{"compound": "monoclinic Cu₃O₈P₂", "space_group": "No. 14", "method": "ML-r2SCAN shifted to the HSE06 gap", "predicted absorption threshold measured from the band-gap energy [eV]": 0.069}
{"compound": "CaKCuSe2", "space_group": "C2/m", "method": "ML-r2SCAN shifted to the HSE06 gap", "predicted absorption threshold measured from the band-gap energy [eV]": 0.095}